alumina covered by Ba3Zr by ML-r²SCAN (remark: a learned potential made the glass) => unrelaxed work of separation 2.54 J/m²
hafnium silicate covered by CoNb by ML-r²SCAN (remark: a learned potential made the glass) => unrelaxed work of separation 1.81 J/m²
crystalline VWN2 on amorphous HfSiO4 by ML-r²SCAN (remark: a learned potential made the glass) => unrelaxed work of separation 1.27 J/m²
hafnium oxide covered by PtIr, with 7 interfacial O atoms per nm² by ML-r²SCAN (remark: a learned potential made the glass) => unrelaxed work of separation 1.95 J/m²
alumina covered by Al3Tl by ML-r²SCAN (remark: a learned potential made the glass) => unrelaxed work of separation 1.15 J/m²
hafnium silicate covered by Hf3Pt by ML-r²SCAN (remark: a learned potential made the glass) => unrelaxed work of separation 2.88 J/m²
silica covered by crystalline WZr by ML-r²SCAN (remark: a learned potential made the glass) => unrelaxed work of separation 3.05 J/m²
crystalline V3Hf on amorphous HfO2 by ML-r²SCAN (remark: a learned potential made the glass) => unrelaxed work of separation 3.97 J/m²